Compound	Theory	Minimum interfacial distance [Å]
tetragonal Sn(100) on a cubic BAs(111)A substrate, lattice match 3	ML-r2SCAN+rVV10	2.4
rhombohedral B13C2(01-15) on a hexagonal Mg(0001) substrate	ML-r2SCAN+rVV10	2.1
tetragonal NbAs(001) on a monoclinic Ga2Se3(010) substrate	ML-r2SCAN+rVV10	2.6
cubic Al(100) on a hexagonal BaNiO3(10-10) substrate	ML-r2SCAN+rVV10	1.7